These notes report only estimates from a machine-learned model of what the named methods would give, not calculations or measurements. Some random noise has been added.

Turning to Ag on Ge's site next to Ru on Si's site in zinc-blende SiGe (F-43m, an ordered alloy), the surrogate HSE binding energy (positive if they attract) (between neutral defects) amounts to about 0.2 eV.
Entry for an interface holding 3.1e14 atoms/cm² of fluorine between Hf(0001) and CoSi(001) (remark: not checked against measurements): surrogate r²SCAN interfacial work of separation (both surfaces relaxed, impurity retained by the one that binds it more strongly) = 2.63 J/m2.
Note that the surrogate HSE binding energy of the complex for neutral pair from neutral constituents (positive means attraction) for the (B_Ge–Fe_Ge) defect complex in zinc-blende SiGe (#216, alloy with ordered site occupancy) is about 0.20 eV.
Entry for Ba at a substitutional site neighboring interstitial Co in diamond-cubic germanium: surrogate HSE pair binding energy (positive = bound) for neutral pair from neutral constituents = about 1.7 eV.
Note that the surrogate r²SCAN relaxed separation work (lower of the values for leaving the impurity on the film or on the substrate) for an interface holding oxygen at a dose of 4.9e14 cm^-2 between Au(001) and CoSi(110) (remark: not checked against measurements) is about 0.6 J/m2.
Modelling scandium at an interstitial site added to a dopant-vacancy complex of composition Mg3V in diamond cubic Si (Fd-3m) (remark: all defects neutral) with surrogate HSE, one finds that the interstitial trapping energy is 2.3 eV.
According to surrogate r²SCAN, the segregation energy (final minus initial energy as the dopant leaves the semiconductor interior for the best interface site) for the zinc-on-Si substitution at the interface that Si(110) forms with CoSi2 (remark: an idealized interface) equals about -1.46 eV.
Next is the defect in germanium made by adding a single niobium interstitial to the vacancy-centred Al3V cluster, where surrogate HSE puts the incremental binding energy (separate cluster and interstitial minus the combined complex, all neutral) at 2.5 eV.
Note on a defect pair of interstitial nickel and a hydrogen dopant on an oxygen site (Ni(i)–H(O)) in wurtzite beryllium monoxide (P63mc): binding energy (positive if they attract) (between neutral defects) with surrogate HSE is 5.2 eV.
The table lists the surrogate HSE complex binding energy (neutral pair from neutral constituents, energy cost of separating the pair) for a pair made of a substitutional H impurity at the O site and a substitutional B impurity at the In site in cubic In2O3 as about 0.8 eV.
We report the surrogate HSE binding energy of the complex for neutral defects (energy cost of separating the pair) for Cu-site Zr neighboring O-site P in dicopper oxide (Pn3̄m, #224) as 2.11 eV.
Estimated film-substrate work of separation (including relaxation, with the impurity remaining on the surface where it is more stable) for Nb(110) on Ru-terminated RuSi(111) with 10.2 atoms/nm² of hydrogen where the two meet (remark: not checked against measurements) (surrogate r²SCAN): about 2.7 J/m2.
The surrogate r²SCAN result for the segregation energy (best interface site versus semiconductor bulk, negative values favour pile-up) of aluminum substituting for Si at the interface of Si(111) with an overlayer of WB2 (remark: an idealized interface) is about -1.7 eV.
If surrogate HSE is used for the oxygen adatom next to a single chlorine atom replacing S in monolayer WS2, the resulting pair binding energy (neutral charge states, negative if unbound) is about 1.68 eV.
For the segregation energy (dopant energy at the best interface site minus that inside the semiconductor) for an interface between V (bcc) and Si(110) containing the Al_i defect (remark: an idealized interface), the surrogate r²SCAN value is about -2.8 eV.
For Cu(111) bonded to Pd2Si(10-11) with 7.0 atoms of silicon per square nanometre in between (remark: this method has passed no lab check, and failed one on pairs that react), we find the surrogate r2SCAN+rVV10 relaxed work of separation (impurity left on the energetically preferred surface) to be 2.6 J/m2.
Surrogate HSE pair binding energy (energy cost of separating the pair) for neutral pair from neutral constituents for a defect pair of a substitutional yttrium atom and the boron interstitial in elemental silicon (Si): 3.6 eV.
The predicted interfacial segregation energy for the C_Si substitutional defect at the Cu (fcc)/Si(100) interface (remark: an idealized interface), using surrogate r²SCAN, is about -0.38 eV.
